Machine-learning estimates, not calculations

- VN(100) (Fm-3m)/Gd<sub>2</sub>BiO<sub>2</sub>(001) (I4/mmm) stack: ML-estimated r2SCAN+rVV10 work of separation per unit area 2.4 J m-2
- P63/mmc ZrNi3(0001) on Im-3m W(110): ML-estimated r2SCAN+rVV10 work of separation per unit area 4.6 J m-2
- P6/mmm HfB2(10-11) on Cmce P(010): ML-estimated r2SCAN+rVV10 (remark: this method failed a lab check: work of separation) work of separation per unit area 1.4 J m-2
- Ir<sub>3</sub>Si(101) (I4/mcm)/CoSn<sub>2</sub>(100) (I4/mcm) stack: ML-estimated r2SCAN+rVV10 work of separation per unit area 2.7 J m-2
- C2/m HgCdO2(11-1) on R-3c AlF3(11-20): ML-estimated r2SCAN+rVV10 work of separation per unit area 0.5 J m-2
- HfB<sub>2</sub>(11-20) (P6/mmm)/C(0001) (P6<sub>3</sub>/mmc) stack: ML-estimated r2SCAN+rVV10 work of separation per unit area 0.6 J m-2
- RuTe<sub>2</sub>(110) (Pa-3)/CdF<sub>2</sub>(110) (Fm-3m) stack: ML-estimated r2SCAN+rVV10 work of separation per unit area 0.7 J m-2
- Co<sub>2</sub>MnSi(110) (Fm-3m)/GeTe(100) (Fm-3m) stack: ML-estimated r2SCAN+rVV10 (remark: this method failed a lab check: work of separation) work of separation per unit area 1.8 J m-2
- MnIr(110) (P4/mmm)/CoSn<sub>2</sub>(100) (I4/mcm) stack: ML-estimated r2SCAN+rVV10 work of separation per unit area 2.8 J m-2
- Fm-3m ThSe(100) on Pnma SrZrO3(010): ML-estimated r2SCAN+rVV10 (remark: this method failed a lab check: work of separation) work of separation per unit area 1.5 J m-2
- MgNb<sub>2</sub>O<sub>6</sub>(100) (Pbcn)/InGaO<sub>3</sub>(0001) (P6<sub>3</sub>/mmc) stack: ML-estimated r2SCAN+rVV10 work of separation per unit area 1.3 J m-2
- Pt(111) (Fm-3m)/Pd<sub>2</sub>Si(0001) (P-62m) stack: ML-estimated r2SCAN+rVV10 work of separation per unit area 3.7 J m-2